A fitted model's guesses for real and hypothetical materials.

ML-r²SCAN+rVV10 run on ZnO-Ta2O5-Al2O3 glass (molar ratio 61.1:24.3:14.6) (remark: a learned potential made the glass) finished: ρ = 6.33 g/cm^3